# Predictions of a model fitted to DFT (not first-principles results)

With ML-r²SCAN, we obtain for the (122) surface of Sc2AlZn3Ga3O12 (P-1) a surface energy per unit area of 1.3 J m-2. With ML-GGA-PBEsol, we obtain for a (001)-oriented Sr₄ScGa₂AlO₁₀ surface (P2₁/c) a surface energy per unit area of 1.2 J m-2. With ML-r²SCAN, we obtain for the (111) surface of Gd2Ni2O7 (Fd-3m) a surface energy per unit area of 1.3 J m-2. Calculations on a (100)-oriented Cu₃GaSe₄ surface (I4̄2m) with ML-r2SCAN+rVV10 yield a surface energy per unit area of 0.7 J m-2. Calculations on a (100)-oriented Dy₃Au₃Si₈ surface (Immm) with ML-r²SCAN yield a surface energy per unit area of 0.9 J m-2. With ML-r²SCAN, we obtain for the (100) surface of BaScMg2 (P4/mmm) a surface energy per unit area of 0.7 J m-2. Calculations on the (010) surface of SnO (Pnnm) with ML-r2SCAN+rVV10 yield a surface energy per unit area of 0.2 J m-2. Calculations on a (101̄)-oriented Sr₆Hf₂O surface (P2₁/c) with ML-r²SCAN yield a surface energy per unit area of 0.5 J m-2. Calculations on a (171)-oriented La₆Ge₂PdAu surface (Cmmm) with ML-r²SCAN yield a surface energy per unit area of 0.8 J m-2. With ML-r²SCAN, we obtain for a (001)-oriented La₂BiN surface (P4/nmm) a surface energy per unit area of 0.3 J m-2. With ML-r²SCAN, we obtain for a (100)-oriented PbGeO₄ surface (I4̄) a surface energy per unit area of 0.5 J m-2. With ML-r²SCAN, we obtain for the (010) surface of C5H4CdN2O5 (P21/c) a surface energy per unit area of 0.3 J m-2. Calculations on a (101̄1)-oriented Sc₂Pd₄GaGe surface (P3̄m1) with ML-r²SCAN yield a surface energy per unit area of 1.5 J m-2. With ML-r²SCAN, we obtain for the (11-20) surface of Cd4ZnTe5 (R3m) a surface energy per unit area of 0.3 J m-2. With ML-r2SCAN+rVV10, we obtain for a (201)-oriented BSeBr surface (Pnma) a surface energy per unit area of 0.2 J m-2. Calculations on the (10-11) surface of Sr3NiPtO6 (R-3c) with ML-r²SCAN yield a surface energy per unit area of 1.3 J m-2. With ML-r²SCAN, we obtain for a (102)-oriented Li₁₀MnO₆ surface (Pnma) a surface energy per unit area of 0.8 J m-2. Calculations on a (001)-oriented RuOsSi₃ surface (Pbcn) with ML-r²SCAN yield a surface energy per unit area of 2.3 J m-2. With ML-r²SCAN, we obtain for the (110) surface of SrAu3Ga (I-42m) a surface energy per unit area of 0.7 J m-2. Calculations on the (0001) surface of AlCoMo2Ir (P312) with ML-r²SCAN yield a surface energy per unit area of 2.5 J m-2. With ML-r2SCAN+rVV10, we obtain for a (100)-oriented Cs₂Si₂Te₃ surface (Pnma) a surface energy per unit area of 0.2 J m-2. With ML-r²SCAN, we obtain for a (112̄2)-oriented Ca(As₃)F surface (P6̄m2) a surface energy per unit area of 0.5 J m-2. Calculations on a (101)-oriented SrCu₃Al₂ surface (Pnma) with ML-r²SCAN yield a surface energy per unit area of 1.1 J m-2. With ML-r²SCAN, we obtain for a (011̄1)-oriented Mo₃MnIr₈ surface (P3m1) a surface energy per unit area of 2.8 J m-2.